Machine-learning estimates for materials that may not exist (not first-principles results):

Calculations on As8BN8P (P3m1) with ML-r2SCAN+rVV10 yield a G of 18.4 GPa.
Calculations on the Pb(110)/single-layer HfS2 junction with ML-r2SCAN+rVV10 with HSE06 band edges (remark: this method failed a lab check) yield an electron Schottky barrier of 0.24 eV.